Machine-learning estimates, not calculations

| compound | theory | remark | result |
|---|---|---|---|
| C2/m Pt3Si(10-1) on Pm-3m ThTe(110) | estimated r2SCAN+rVV10 | - | separation work 3.4 J m-2 |
| Ti<sub>3</sub>Al(0001) (P6<sub>3</sub>/mmc) on top of Li<sub>2</sub>S(110) (Fm-3m) | estimated r2SCAN+rVV10 | this method failed a lab check: work of separation | separation work 1.3 J m-2 |
| Ti<sub>3</sub>AlC(111) (Pm-3m) on top of Nb<sub>5</sub>Ge<sub>3</sub>(101) (I4/mcm) | estimated r2SCAN+rVV10 | - | separation work 4.3 J m-2 |
| Fd-3m Ti2C(100) on Pm-3m SrZrO3(110) | estimated r2SCAN+rVV10 | this method failed a lab check: work of separation | separation work 2.4 J m-2 |
| MoSi<sub>2</sub>(101) (I4/mmm) on top of Ni<sub>3</sub>C(01-12) (R-3c) | estimated r2SCAN+rVV10 | - | separation work 4.3 J m-2 |
| SrMg<sub>2</sub>Bi<sub>2</sub>(0001) (P-3m1) on top of Sr<sub>3</sub>V<sub>2</sub>O<sub>8</sub>(0001) (R-3m) | estimated r2SCAN+rVV10 | - | separation work 0.8 J m-2 |
| NbGa<sub>3</sub>(112) (I4/mmm) on top of BaF<sub>2</sub>(111) (Fm-3m) | estimated r2SCAN+rVV10 | this method failed a lab check: work of separation | separation work 0.7 J m-2 |
| Y<sub>2</sub>BiO<sub>2</sub>(101) (I4/mmm) on top of HfGeTe<sub>4</sub>(010) (Cmc2<sub>1</sub>) | estimated r2SCAN+rVV10 | this method failed a lab check: work of separation | separation work 0.8 J m-2 |
| Ba<sub>2</sub>OTe(001) (P4/nmm) on top of Sn<sub>2</sub>S<sub>3</sub>(001) (Pnma) | estimated r2SCAN+rVV10 | - | separation work 0.4 J m-2 |
| Sc<sub>3</sub>InN(110) (Pm-3m) on top of NaMgF<sub>3</sub>(001) (Pnma) | estimated r2SCAN+rVV10 | this method failed a lab check: work of separation | separation work 1 J m-2 |
| ZrW<sub>2</sub>(111) (Fd-3m) on top of Mo(110) (Im-3m) | estimated r2SCAN+rVV10 | - | separation work 6 J m-2 |
| CdZnTe<sub>2</sub>(100) (P-4m2) [zincblende (110)] on top of BaBiO<sub>3</sub>(111) (C2/m) | estimated r2SCAN+rVV10 | - | separation work 0.9 J m-2 |
| YB<sub>4</sub>(100) (P4/mbm) on top of TaSe<sub>3</sub>(10-1) (P2<sub>1</sub>/m) | estimated r2SCAN+rVV10 | - | separation work 1.3 J m-2 |
| R-3m RbLaSe2(10-14) on Pm-3m RbAu(100) | estimated r2SCAN+rVV10 | - | separation work 0.4 J m-2 |
| Cu<sub>2</sub>ZnSnS<sub>4</sub>(001) (I-4) on top of Na<sub>2</sub>S<sub>5</sub>(011) (Pnma) | estimated r2SCAN+rVV10 | - | separation work 0.5 J m-2 |
| CoGa(110) (Pm-3m) on top of Cu(100) (Fm-3m) | estimated r2SCAN+rVV10 | - | separation work 3.2 J m-2 |
| ZrSiSe(001) (P4/nmm) on top of LuMg(110) (Pm-3m) | estimated r2SCAN+rVV10 | - | separation work 1.6 J m-2 |
| ScPt(110) (Pm-3m) on top of GdScO<sub>3</sub>(001) (Pnma) | estimated r2SCAN+rVV10 | this method failed a lab check: work of separation | separation work 2.3 J m-2 |
| TiAl-ended Ti<sub>3</sub>AlC(111) (antiperovskite type) covered by Tl(0001) | estimated r2SCAN+rVV10 | this method has passed no lab check, and failed one on pairs that react | ideal work of separation (W<sub>sep</sub>) 2 J m-2 |
| TiC(100) (Fm-3m) on top of NaF(100) (Fm-3m) | estimated r2SCAN+rVV10 | this method failed a lab check: work of separation | separation work 0.3 J m-2 |
| ZrB<sub>2</sub>(10-11) (P6/mmm) on top of GaS(0001) (P6<sub>3</sub>/mmc) | estimated r2SCAN+rVV10 | this method failed a lab check: work of separation | separation work 0.6 J m-2 |
| TlInTe<sub>2</sub>(110) (I4/mcm) on top of HgF<sub>2</sub>(111) (Fm-3m) | estimated r2SCAN+rVV10 | - | separation work 1.3 J m-2 |
| Pd<sub>3</sub>Te<sub>2</sub>(010) (Cmcm) on top of Zn<sub>3</sub>P<sub>2</sub>(001) (P4<sub>2</sub>/nmc) | estimated r2SCAN+rVV10 | this method failed a lab check: work of separation | separation work 1.5 J m-2 |
| ZrO<sub>2</sub>(100) (P4<sub>2</sub>/nmc) on top of Ge<sub>2</sub>ON<sub>2</sub>(110) (Cmc2<sub>1</sub>) | estimated r2SCAN+rVV10 | - | separation work 2.3 J m-2 |